At the ML-r2SCAN+rVV10 level, NbO(100) on a KErTe<sub>2</sub>(10-14) substrate (remark: this method failed a lab check) shows an interfacial work of separation of 1.3 J/m^2.

According to ML-r2SCAN+rVV10, MgTi<sub>2</sub>O<sub>5</sub>(001) on a tetragonal BaTiO<sub>3</sub>(210) substrate (remark: this method failed a lab check) has an interfacial work of separation of 1.7 J/m^2.

At the ML-r2SCAN+rVV10 level, Bi<sub>2</sub>OS<sub>2</sub>(001) on a hexagonal Si<sub>3</sub>N<sub>4</sub>(11-20) substrate (remark: this method failed a lab check) shows an interfacial work of separation of 1.5 J/m^2.

According to ML-r2SCAN+rVV10, Sb(0001) on a MgSiAs<sub>2</sub>(001) substrate, fit 2 (remark: this method failed a lab check) has an interfacial work of separation of 0.6 J/m^2.

At the ML-r2SCAN+rVV10 level, In(110) on a NiSb<sub>2</sub>(010) substrate (remark: this method failed a lab check) shows an interfacial work of separation of 1.2 J/m^2.

At the ML-r2SCAN+rVV10 level, Fm-3m CeO2(111) on Cmc21 Ag5SbS4(010) (remark: this method failed a lab check) shows an interfacial work of separation of 0.6 J/m^2.

According to ML-r2SCAN+rVV10, Fm-3m Co2MnSi(211) on P21/c Pb2O3(10-1), fit 2 (remark: this method failed a lab check) has an interfacial work of separation of 3.0 J/m^2.

At the ML-r2SCAN+rVV10 level, RuSi(110) on a TiSi(001) substrate (remark: this method failed a lab check) shows an interfacial work of separation of 3.4 J/m^2.

According to ML-r2SCAN+rVV10, Mg<sub>2</sub>Sn(111) on a ZnSe(110) substrate (remark: this method failed a lab check) has an interfacial work of separation of 0.5 J/m^2.

At the ML-r2SCAN+rVV10 level, BePt<sub>2</sub>(100) [P2<sub>1</sub>/c] on a BaCu<sub>2</sub>O<sub>2</sub>(001) substrate (remark: this method failed a lab check) shows an interfacial work of separation of 2.0 J/m^2.

At the ML-r2SCAN+rVV10 level, TeO<sub>2</sub>(100) on an AlGaAs<sub>2</sub>(100) [zincblende (110)] substrate, fit 2 (remark: this method failed a lab check) shows an interfacial work of separation of 1.0 J/m^2.

According to ML-r2SCAN+rVV10, Cmcm SnSe(010) on P3221 SiO2(10-10) (remark: this method failed a lab check) has an interfacial work of separation of 1.2 J/m^2.

At the ML-r2SCAN+rVV10 level, SrSn(010) on a SiO<sub>2</sub>(101) [I-42d] substrate (remark: this method failed a lab check) shows an interfacial work of separation of 2.0 J/m^2.

At the ML-r2SCAN+rVV10 level, K<sub>2</sub>S(111) on a CoS(110) [F-43m] substrate (remark: this method failed a lab check) shows an interfacial work of separation of 0.3 J/m^2.

At the ML-r2SCAN+rVV10 level, SrSn<sub>2</sub>As<sub>2</sub>(0001) on a HfO<sub>2</sub>(010) [Pbca] substrate (remark: this method failed a lab check) shows an interfacial work of separation of 0.5 J/m^2.

According to ML-r2SCAN+rVV10, TaB<sub>2</sub>(10-11) on a NaI(110) substrate (remark: this method failed a lab check) has an interfacial work of separation of 0.5 J/m^2.

At the ML-r2SCAN+rVV10 level, Mo<sub>5</sub>Ge<sub>3</sub>(110) on a ScAlN<sub>2</sub>(010) [wurtzite (10-10)] substrate (remark: this method failed a lab check) shows an interfacial work of separation of 2.6 J/m^2.

According to ML-r2SCAN+rVV10, V<sub>3</sub>Si(100) on an AlGaN<sub>2</sub>(010) [wurtzite (10-10)] substrate, fit 3 (remark: this method failed a lab check) has an interfacial work of separation of 3.2 J/m^2.

At the ML-r2SCAN+rVV10 level, tetragonal YSi<sub>2</sub>(001) on a FeSi(110) substrate (remark: this method failed a lab check) shows an interfacial work of separation of 3.2 J/m^2.

At the ML-r2SCAN+rVV10 level, R3m InSe(0001) on F-43m GaSb(110) (remark: this method failed a lab check) shows an interfacial work of separation of 0.2 J/m^2.

According to ML-r2SCAN+rVV10, AlGaN<sub>2</sub>(010) [wurtzite (10-10)] on a NiO(100) substrate (remark: this method failed a lab check) has an interfacial work of separation of 1.7 J/m^2.

At the ML-r2SCAN+rVV10 level, KTaO<sub>3</sub>(100) on a ZnSnF<sub>6</sub>(11-20) substrate (remark: this method failed a lab check) shows an interfacial work of separation of 0.8 J/m^2.

At the ML-r2SCAN+rVV10 level, V<sub>2</sub>C(010) on a WC(11-20) substrate, fit 3 (remark: this method failed a lab check) shows an interfacial work of separation of 5.7 J/m^2.

According to ML-r2SCAN+rVV10, P4/mbm Hf3Si2(100) on Cmcm Y3Ge4(001) (remark: this method failed a lab check) has an interfacial work of separation of 2.9 J/m^2.